Estimates, from a fitted model

ML-estimated bulk modulus [GPa]
Rb₂EuH₄ = 14.3
Al₆C₂S₁₃ = 29.5
Sc₂MnO₅ = 193
hexagonal CsP₂ (P6/mmm, #191) = 14.5
V0.94Zr0.06B2 = 255
triclinic V₃Cd₅H₁₈Se₆Cl₂O₂₁ (P1, #1) = 34.9
Er₁.₈Y₀.₂Si₄CN₆ = 164
Ag0.94H0.06FeO2 = 138
NaSrP = 41.7
KSePdFO₄ = 25.5
Ge₀.₈₅BiSi₀.₁₅ = 48.9
CaCuN = 89
NdP3S9 = 22.9
Ni₃Si₅ = 156
CaCeZn3Se3O12 = 59
hexagonal Ho₂AlC (P6₃/mmc, #194) = 86
HfAl₆Sn₆ = 70
Zn₀.₈Be₀.₂Te = 54
Rb₃Te₃Ge = 13.9
YbCuAsPdO6 = 80
Ca2NiPb2Se2O2 = 57
NaReSi₂O₆ = 100
Co₀.₀₈Ni₀.₉₂ = 191
Ti6AlSiAu4 = 157